Values estimated by a neural network for known or invented materials (not first-principles results).

With ML-r2SCAN meta-GGA, we obtain for a (121)-oriented Ga$_{3}$Hf$_{2}$ surface [Immm] a γ$_{surf}$ of 1.53 J/m².